Machine-learning estimates, not calculations

Within estimated r2SCAN+rVV10, the tetragonal Hf₃Si₂ (100)/orthorhombic Ni₂Si (100) interface is found to have a work of interfacial separation of 5.05 J/m2.
the B2 ThTe (110)/cubic YB₁₂ (111) interface was studied in estimated r2SCAN+rVV10, where its work of interfacial separation equals 3.51 J/m2.